ML estimates for known or invented materials (not first-principles results):

- tetragonal zinc gallium selenide (100) on a titanium dioxide (100) (P4$_2$/mnm) substrate: ML-r2SCAN+rVV10 with HSE06 band edges valence band offset ΔE$_v$ (positive if lower in TiO$_2$) 1.68 eV
- orthorhombic tantalum(V) nitride (110) on a rhombohedral Y$_6$WO$_{12}$(01-12) substrate: ML-r2SCAN+rVV10 with HSE06 band edges valence band offset ΔE$_v$ (positive if lower in Y$_6$WO$_{12}$) 1.75 eV